Estimated by a model fitted to DFT

According to ML-HSE06, Cl on N's site next to Zr on Ga's site in wurtzite GaN [P63mc] (remark: shallow levels aren't counted) has a (+3/+1) thermodynamic transition level below the conduction band edge of 0.8 eV.